Estimates, from a fitted model

For each compound: ML-estimated ionization potential [eV]; ML-estimated formation energy [eV/atom]; ML-estimated total thermal conductivity [W/(m K)]; ML-estimated bulk modulus [GPa]
Ca2SrAuN3: 3.42 -0.78 2.17 72
Pc TeH6CNCl3: 6.36 -0.37 0.98 10.1
H8S4N2O13: 8.58 -1.07 1.29 19.1
MnPH9C3Br2: 6.22 -0.31 1.52 14.1
BaZnSeF (P4/nmm, tetragonal): 4.78 -2.40 1.70 52
MnZn2Te3: 5.79 -0.57 2.97 41.8
Ti1.007S1.84Te0.16: 6.15 -1.40 2.55 44.5
C2/c Gd2S4O11: 7.82 -2.19 2.27 38.5